Calculated results with some random noise added

formula  space group  case  theory  remark  result
wurtzite gallium mononitride  P6₃mc  Mn incorporated on the Ga sublattice neighboring Ca incorporated on the Ga sublattice  approximate HSE06  -  association energy (energy released on pairing) for p-type limit, E_F = E_v 0.59 eV
zinc-blende SiGe  F-43m  B on Si's site next to Sn on Ge's site, an ordered alloy  approximate HSE06  B_Si–Sn_Ge(-1) can rearrange into a lower defect; B_Si(-1) can rearrange into a lower defect; Sn_Ge(0) can rearrange into a lower defect  association energy (energy released on pairing) for p-type limit, E_F = E_v 0.15 eV
monoclinic hafnium(IV) oxide  P2₁/c  S incorporated on the O sublattice neighboring Mg incorporated on the Hf sublattice  approximate HSE06  -  association energy (energy released on pairing) for Mg_Hf[2-] + S_O[0] -> (Mg_Hf-S_O)[2-] 0.75 eV
4H-SiC  P63mc  Si on C's site next to a vacancy of C  approximate HSE06  Si_C–v_C can rearrange into a lower defect  association energy (energy released on pairing) for E_F = E_v + E_g/2 1.26 eV